Ti2Si9Pt4W4Au2 [No. 194] by ML-r²SCAN => mean imaginary part of the interband dielectric function from 800 to 2500 nm 33.1
Zn3Cu2PdLa3 [No. 189] by ML-r²SCAN => mean imaginary part of the interband dielectric function from 800 to 2500 nm 44.2
Y2Ni2Zn [C2/c] by ML-r²SCAN => mean imaginary part of the interband dielectric function from 800 to 2500 nm 42.5
Pt3Ba2 [No. 43] by ML-r²SCAN => mean imaginary part of the interband dielectric function from 800 to 2500 nm 22.3